Estimates, from a fitted model

The standard ML-estimated shear modulus of Li0.2Au0.8 is 23 GPa.
The standard ML-estimated volume per atom of Bi3TlS5 is 25.7 Å³/atom.
The standard ML-estimated elastic constant C11 of Cr2S1.2O1.8 is 260 gigapascals.
The standard ML-estimated characteristic Debye temperature of BiCo2 is 227 K.
The standard ML-estimated band gap of LiTa3As4O12 is 3.20 eV.
The standard ML-estimated characteristic Debye temperature of NiNdGe is 241 K.